Surrogate-model predictions

Within ML-estimated HSE06, a vacant titanium site beside a vacancy on the titanium site in rutile TiO2 (remark: shallow levels aren't counted) is found to have a 0/-4 transition level relative to the CBM (downward) of 2.27 eV.
Within ML-estimated HSE06, an O_i interstitial beside calcium replacing a germanium atom in zinc-blende SiGe (F-43m) (an ordered alloy) is found to have an association energy for Ca_Ge(-2) + O_i(0) → Ca_Ge–O_i(-2) of 0.43 eV.